Estimates, from a fitted model

# ML-estimated static permittivity; ML-estimated enthalpy of formation [eV/atom]; ML-estimated Debye temperature θ_D [K]; ML-estimated band gap [eV]; ML-estimated atomic volume [Å³]
Pb0.91Sn0.09Te 430 -0.36 170 0.22 33.0
Ba2Cu2GeAs2O11 10.2 -1.96 360 2.81 13.97
SrGaFe2P3O8 9.1 -2.33 450 2.35 12.72
Sr0.97Pb0.03CO3 9.0 -2.52 400 5.97 12.89
WS1.35Se0.65 11.5 -0.82 250 1.91 18.62
Bi0.43Y0.57MnO4 19.3 -2.19 480 1.44 11.27
Ba2GaAsSe2O10 9.6 -2.00 310 4.55 15.58
Sr2YbNb0.9Ta0.1Sm0.018O6.036 29.1 -3.46 430 3.82 13.83